Predictions of a model fitted to DFT.

## Zr3Si2/ZnO(0001)
ML-r²SCAN with HSE06 band edges results
remark: this method failed a lab check
φBn: -0.69 eV

## triclinic C16H17BrO5Se (P-1, triclinic)
ML-r²SCAN+rVV10 results
estimated band gap: 3.29 eV

## Li(100) (Im-3m)/Ni2Si(101) (Pnma) junction, lattice match 4
ML-r²SCAN+rVV10 results
remark: this method failed a lab check
interface separation energy: 2.36 J m⁻²

## AlP1−xSbx (x = 0.25)/AlAs1−xPx (x = 0.1875) heterojunction, pseudomorphic on GaAs(001)
ML-HSE06 with spin–orbit coupling results
remark: this method failed a lab check
conduction band lineup (second layer measured from the first layer): 0.14 eV

## cubic IrSbS (P213, cubic), P on the S site (PS), in the growth that favours it most
ML-r²SCAN with HSE06 band edges results
remark: further charges may be stable
defect formation enthalpy with the Fermi energy at midgap: 0.63 eV

## a-Si0.1As0.22S0.68
an ML model of a learned potential results
mass density: 2.37 g/cm³

## orthorhombic La2Sn2Al3 (Cmcm, orthorhombic)
ML-r2SCAN results
intraband plasma frequency: 3.09 eV

## Rh5PbGe (P4/mmm)
ML-r2SCAN results
bulk resistivity at room temperature: 30.0 μΩ-cm

## hexagonal LaPd2Ga3 (P6/mmm, hexagonal)
ML-r²SCAN+rVV10 results
G: 55 GPa

## BaO-terminated BaTiO3(001) covered by Ni(001)
ML-r²SCAN+rVV10 results
remark: this method failed a lab check
work of interfacial separation per unit area: 0.91 J m⁻²

## amorphous Si0.8B0.2O0.76N0.76 deposited on 4H-SiC
ML-r²SCAN with hybrid band edges results
remark: a learned potential made the glass; this method failed a lab check
electron tunneling barrier: 2.56 eV

## BiK3S3 (P212121), neutral K vacancy, K-rich
ML-r2SCAN results
energy of formation: 3.58 eV

## LaSc2Zn6 (P6/mmm), (11-22) surface
ML-PBEsol results
E_vac − EF: 3.58 eV

## baddeleyite-structured ZrO2(111) covered by Bi(0001)
ML-r²SCAN+rVV10 with HSE06 band edges results
φBn: 1.42 eV

## Mg2ZnSnF8 (Cmmm)
ML-r2SCAN results
hole eff. mass: 2.21 m0

## crystalline IrPt/amorphous HfSiO4, with 7 interfacial O atoms per nm²
ML-r2SCAN results
remark: a learned potential made the glass; this method failed a lab check
gate electrode EWF: 6.49 eV

## Nb3Os/InGaAs2(001)
ML-r²SCAN with HSE06 band edges results
remark: this method failed a lab check
φBn: -0.08 eV

## monolayer MoSSe (S side down) on Ti(10-10)
ML-r²SCAN+rVV10 results
unrelaxed work of separation W_sep: 4.58 J m⁻²

## a-SiYTiOxNy (Si:Y:Ti = 51:39:10, O:N = 65:35)
ML-r2SCAN results
remark: a learned potential made the glass
per-atom formation energy: -2.60 eV/atom

## tetragonal Ta6CrRu(112) (I4/mmm, tetragonal)
ML-RPBE results
DFT-RPBE adsorption energy E_ads of C: 0.68 eV

## HgAl2SnAs4 (Pmn21)
ML-r²SCAN+rVV10 results
ΔEf: -0.31 eV/atom

## DyMoO4Cl (C2)
ML-r2SCAN results
ΔEf: -2.75 eV/atom

## cubic Zr4MnRh3 (Im-3m, cubic)
ML-r2SCAN results
estimated band gap: 0.00 eV

## hexagonal hafnium (P63/mmc, hexagonal), dilute Co dopant
ML-r2SCAN results
heat of solution ΔH_sol from the pure element: 1.07 eV

## orthorhombic CsIn2GaSe4(010) (I222, orthorhombic)
ML-r²SCAN+rVV10 results
ionization energy: 5.17 eV

## β-(AlxGa1−x)2O3 (x = 0.25)/β-Al0.5In0.25Ga1.25O3 heterojunction, pseudomorphic on β-Al0.25Ga1.75O3(010)
an ML model of a dielectric-dependent hybrid with spin–orbit coupling results
remark: this method failed a lab check
conduction band lineup (second layer measured from the first layer): -0.28 eV

## MoSe2(0001) (P63/mmc) on Li3P(10-10) (P63/mmc)
ML-r²SCAN+rVV10 with HSE06 band edges results
valence band lineup (film measured from the substrate): -0.69 eV

## orthorhombic Sr3NiAs2 (Pnma, orthorhombic)
ML-HSE06 with spin-orbit coupling results
estimated band gap: 0.59 eV

## PbHfO3/BaTiO3 heterojunction, pseudomorphic on KSbO3(001)
an ML model of a dielectric-dependent hybrid with spin–orbit coupling results
remark: this method failed a lab check
valence band lineup (first layer measured from the second layer): 0.60 eV

## a-As0.35Se0.47S0.18
ML-HSE06 results
remark: a learned potential made the glass
estimated E_gap (excl. tail states): 2.29 eV

## trigonal MoTi3C2(0001) (P-3m1, trigonal)
ML-r2SCAN results
surface energy γ: 2.20 J m⁻²

## ML BiOBr contacted by Cu(111)
ML-r²SCAN+rVV10 with HSE06 band edges results
remark: this method failed a lab check
φBn: -0.41 eV